Machine-learning estimates, not calculations

Formula, Space group, System, Method, Result
2H-MoS2, P63/mmc, F on S's site next to interstitial K, estimated HSE06, binding energy (positive = bound) for neutral pair from neutral constituents 0.85 eV
quartz (SiO2), "P3_221, trigonal", Sc(Si)-O(i) complex, ML-estimated HSE06, binding energy (positive = bound) for Fermi energy at mid-gap 0.52 eV
rutile TiO2, P42/mnm, F on O's site next to Zn on Ti's site, ML-predicted HSE06, binding energy (positive = bound) for F(O) (q = +1) + Zn(Ti) (q = +1) → (F(O)-Zn(Ti)) (q = +2) 0.24 eV
monoclinic HfO2, P21/c, Ba on Hf's site next to interstitial O, ML-estimated HSE06, binding energy (positive = bound) for Ba(Hf) (q = -2) + O(i) (q = 0) → (Ba(Hf)-O(i)) (q = -2) 0.97 eV